Every entry in this file is a machine-learned estimate of what the listed functional would return, not a calculated or measured result. Some random noise has been added.

The predicted relaxed work of separation for N-ended TaN(112̄1) (ε-TaN type) covered first with oxygen at a dose of 1.4e15 cm^-2 and then with NiAl(110) (remark: this method has passed no lab check, and failed one on pairs that react), using estimated r²SCAN+rVV10, is about 2.8 J m⁻².
In the estimated DFT (r2SCAN) description of Au(111)/B-type pentoxide-structured Nb₂O₅(111) with 7.9 atoms/nm² of boron between film and substrate (remark: not checked against measurements), the relaxed separation work is 0.9 J m⁻².
The relaxed film-substrate work of separation that estimated r²SCAN+rVV10 assigns to an overlayer of Rh(111) on zabuyelite-structured Li₂CO₃(001) with chlorine impurities at 9.7e14 cm⁻² at the buried interface (remark: this method failed a lab check: a work of adhesion's change between two substrates) is 0.4 J m⁻².
The entry for Ru(0001) deposited over 13.6 atoms of hydrogen per square nanometre on baryte-structured BaSO₄(100) (remark: this method failed a lab check: a work of adhesion's change between two substrates) records the estimated r²SCAN+rVV10 interfacial work of separation (both surfaces relaxed, impurity retained by the one that binds it more strongly) as about 0.6 J m⁻².
Note that the estimated DFT (r2SCAN) relaxed separation energy per unit area for an interface holding 0.86 ML of hydrogen between Mo(110) and ζ-Fe2N-structured W₂C(111) (remark: not checked against measurements) is 2.5 J m⁻².
